# Estimates from a network trained on simulations for known or invented materials (not simulated directly)

ML-r2SCAN+U run on MgFe2V2O8 in Amm2, at 300 K finished: isotopically pure lattice thermal conductivity = 4.4 W/(m K)
ML-r2SCAN+U run on V2ZrO4 in P3121, trigonal, T = 300 K finished: isotopically pure lattice thermal conductivity = 10.5 W/(m K)
ML-r²SCAN run on Dy4V3PO16 in Pm, at 300 K finished: isotopically pure lattice thermal conductivity = 4.0 W/(m K)
ML-r²SCAN run on YAcGe2O7 in C2, monoclinic, T = 300 K finished: isotopically pure lattice thermal conductivity = 3.15 W/(m K)
ML-r²SCAN run on InNaGe2O6 pyroxene, T = 300 K finished: isotopically pure lattice thermal conductivity = 2.97 W/(m K)
ML-r2SCAN+U run on V2YO6 in P-1, triclinic, T = 300 K finished: isotopically pure lattice thermal conductivity = 5.0 W/(m K)
ML-r2SCAN+rVV10 run on Ra2SiSb4 in I-42d, tetragonal, temperature: 300 finished: mean lattice thermal conductivity with one isotope of each element at 300 K by the Boltzmann equation in r2SCAN = 0.61 W/(m K)
ML-r2SCAN+rVV10 run on HgCa2As2 in Cmc21, orthorhombic finished: mean lattice thermal conductivity with one isotope of each element at 300 K by the Boltzmann equation in r2SCAN = 1.19 W/(m K)
ML-r²SCAN run on AlMg2AgSe4 in I-42m, tetragonal finished: mean lattice thermal conductivity with one isotope of each element at 300 K by the Boltzmann equation in r2SCAN = 2.77 W/(m K)
ML-r2SCAN+rVV10 run on Mg10Bi2Te7 in Imm2, orthorhombic, T = 300 K finished: isotopically pure lattice thermal conductivity = 4.1 W/(m K)
ML-r²SCAN run on Ti2ScLiO6 in Pmc21, orthorhombic, T = 300 K finished: isotopically pure lattice thermal conductivity = 3.8 W/(m K)
ML-r2SCAN+rVV10 run on chalcopyrite zinc silicon nitride, temperature: 300 finished: mean lattice thermal conductivity with one isotope of each element at 300 K by the Boltzmann equation in r2SCAN = 58 W/(m K)
ML-r²SCAN run on Rb2Ge2O5 in C2/m, monoclinic, temperature: 300 finished: mean lattice thermal conductivity with one isotope of each element at 300 K by the Boltzmann equation in r2SCAN = 1.32 W/(m K)
ML-r²SCAN run on Ca3US6 in R-3 finished: mean lattice thermal conductivity with one isotope of each element at 300 K by the Boltzmann equation in r2SCAN = 3.4 W/(m K)
ML-r²SCAN run on NaTcHg2SO5 in P1 finished: mean lattice thermal conductivity with one isotope of each element at 300 K by the Boltzmann equation in r2SCAN = 0.89 W/(m K)
ML-r²SCAN run on Zn3V2O8 in P21/c, monoclinic, T = 300 K finished: isotopically pure lattice thermal conductivity = 1.81 W/(m K)
ML-r2SCAN+U run on W8ZnMgC2O20 in P1, triclinic, T = 300 K finished: isotopically pure lattice thermal conductivity = 5.4 W/(m K)
ML-r²SCAN run on TaAg3Se2S2 in Cmm2, orthorhombic, T = 300 K finished: isotopically pure lattice thermal conductivity = 1.51 W/(m K)
ML-r2SCAN+rVV10 run on AlGaSrS4 in P4/nbm, tetragonal, T = 300 K finished: isotopically pure lattice thermal conductivity = 4.5 W/(m K)
ML-r²SCAN run on Ag2CdZn3Al2S8 in P1, at 300 K finished: isotopically pure lattice thermal conductivity = 2.72 W/(m K)
ML-r2SCAN+rVV10 run on Ba4Y2GaBiSe10 in P1, at 300 K finished: isotopically pure lattice thermal conductivity = 0.76 W/(m K)
ML-r²SCAN run on ZrBaN2 in P4/nmm, tetragonal finished: mean lattice thermal conductivity with one isotope of each element at 300 K by the Boltzmann equation in r2SCAN = 5.4 W/(m K)
ML-r2SCAN+U+rVV10 run on PtFe2Mn6O24 in Cm, monoclinic, T = 300 K finished: isotopically pure lattice thermal conductivity = 5.4 W/(m K)
ML-r²SCAN run on CaCd3In4As4Se4 in Pmn21, temperature: 300 finished: mean lattice thermal conductivity with one isotope of each element at 300 K by the Boltzmann equation in r2SCAN = 3.4 W/(m K)